# Learned estimates of DFT results (not simulated directly)

BiAl0.75Lu0.25O3/LaGaO3 on BiInO3(001) | an ML model of a dielectric-dependent hybrid + SOC (remark: this method failed a lab check) | valence band lineup (BiAl<sub>0.75</sub>Lu<sub>0.25</sub>O<sub>3</sub> measured from LaGaO<sub>3</sub>): 0.56 eV
Ag<sub>2</sub>Se<sub>4</sub>SiZn [Pmn2<sub>1</sub>], Zn<sub>Si</sub> | ML-r2SCAN with HSE06 band edges (remark: further charges may be stable) | (0/-1) acceptor level above the valence band: 0.33 eV
ThZr5Ge6Sb [P63/mmc] | ML-r2SCAN | rigidity modulus: 67 GPa
BGeTa<sub>4</sub> [P4/nbm] | ML-r2SCAN | E<sub>f</sub>: -0.49 eV per atom
O-terminated diamond(111)–ZrTe<sub>3</sub> interface | ML-r2SCAN with HSE06 band edges (remark: this method failed a lab check) | φ<sub>Bn</sub>: 3.47 eV
Ca(111)–corundum-structured Al<sub>2</sub>O<sub>3</sub>(01−12) interface | ML-r2SCAN+rVV10 (remark: this method failed a lab check) | W<sub>sep</sub>: 1.46 J/m²
neodymium yttrium lutetium oxide (NdY<sub>2</sub>LuO<sub>6</sub>) [R3] | ML-r2SCAN | optical dielectric constant: 3.95
Bi(0001)–AlN(10−10) interface | ML-r2SCAN+rVV10 (remark: this method failed a lab check) | W<sub>sep</sub>: 0.59 J/m²
Cs3LaS3 [P21/m] | ML-r2SCAN | electronic part of the relative permittivity at the r²SCAN level: 3.76
Fe<sub>2</sub>O<sub>8</sub>Te<sub>3</sub> [Pmn2<sub>1</sub>] | ML-r2SCAN | estimated E<sub>g</sub>: 0.79 eV
non-crystalline Al<sub>0.65</sub>Ta<sub>0.21</sub>La<sub>0.1</sub>Si<sub>0.04</sub>O<sub>1.73</sub> | ML-r2SCAN (remark: a learned potential made the glass) | estimated band gap including tail states: 4.00 eV
La<sub>4</sub>O<sub>11</sub>Sc<sub>2</sub>Te [I-4], La vacancy diffusion, ion charge: 3, path: the easiest | ML-r2SCAN on a learned potential's paths | diffusion energy barrier: 2.30 eV
V4N5 [I4/m] | ML-r2SCAN, quasi-harmonic to first order | average linear CTE at room temperature (r2SCAN): 8.2 ppm/°C
1L-ZrNCl contacted by NbSe<sub>2</sub> | ML-r2SCAN+rVV10 | unrelaxed work of separation W<sub>sep</sub>: 0.23 J/m²
non-crystalline Hf<sub>0.84</sub>B<sub>0.16</sub>O<sub>x</sub>N<sub>y</sub> (N/(N+O) = 0.36) | ML-r2SCAN (remark: a learned potential made the glass) | static dielectric constant: 20.9
elemental antimony (Sb) [R-3m], Si as a dilute alloying solute | ML-r2SCAN+rVV10 | heat of solution with respect to the pure elemental solute: 0.69 eV
Ge in the Ni matrix (T = 500 K) | ML-r2SCAN | free energy of grain boundary segregation: -0.38 eV
Bi<sub>4</sub>Ge<sub>3</sub>O<sub>12</sub>(110) on a CaMg<sub>2</sub>As<sub>2</sub>(0001) substrate | ML-r2SCAN+rVV10 with HSE06 band edges | valence band lineup (Bi<sub>4</sub>Ge<sub>3</sub>O<sub>12</sub> measured from CaMg<sub>2</sub>As<sub>2</sub>): -2.58 eV
1L-WS<sub>2</sub> contacted by PtTe<sub>2</sub> | ML-r2SCAN+rVV10 | unrelaxed work of separation W<sub>sep</sub>: 0.27 J/m²
AgCr<sub>8</sub>Fe<sub>2</sub>NaSe<sub>16</sub> [F-43m], H<sub>i</sub> | an ML model of the study of a defect (r2SCAN+rVV10, against HSE06's band edges) (remark: further charges may be stable) | formation energy of the defect with the Fermi level at mid-gap, under growth conditions that favour it: 1.35 eV
W(110)–CaWO<sub>4</sub>(112) interface | ML-r2SCAN+rVV10 (remark: this method failed a lab check) | W<sub>sep</sub>: 1.21 J/m²
Mn in the Ag matrix (T = 400 K) | ML-r2SCAN | free energy of grain boundary segregation: -0.02 eV
lanthanum cesium oxide (La<sub>3</sub>CsO) [Imma] | ML-r2SCAN | estimated E<sub>g</sub>: 0.00 eV
FeNa<sub>4</sub>O<sub>6</sub>Sb [C2] | ML-r2SCAN+U | rigidity modulus: 62 GPa
TiAl<sub>3</sub>(001)/Cu<sub>2</sub>CdSnTe<sub>4</sub>(001) contact | ML-r2SCAN+rVV10 with HSE06 band edges (remark: this method failed a lab check) | φ<sub>Bn</sub>: 0.22 eV
intermetallic HfNiAl<sub>5</sub> [P4/mmm] | ML-r2SCAN | rigidity modulus: 72 GPa
Sn2BiInS5 [Cmc21] | ML-r2SCAN and r2SCAN+rVV10 | ε(0): 51.9
As<sub>4</sub>HgMgSi<sub>2</sub> [I-4] | ML-r2SCAN | isotopically pure average lattice thermal conductivity at room temperature (r2SCAN, BTE): 3.7 W/(m K)
amorphous La33As26Se41 | ML-r2SCAN+rVV10 (remark: a learned potential made the glass) | elastic modulus (E): 42.9 GPa
magnesium calcium germanide (MgCa<sub>3</sub>Ge<sub>2</sub>) [Pmc2<sub>1</sub>], Ca<sub>Mg</sub>, in the growth that favours it most | ML-r2SCAN with HSE06 band edges (remark: further charges may be stable) | E<sub>form</sub> (E<sub>F</sub> at midgap): 0.17 eV
Sr2Ge3O8 [P63mc] | ML-DD-r2SCANH with spin-orbit coupling | estimated E<sub>g</sub>: 5.59 eV
K5NaIn2NHS5 [P1] | ML-r2SCAN+rVV10 | estimated E<sub>g</sub>: 2.51 eV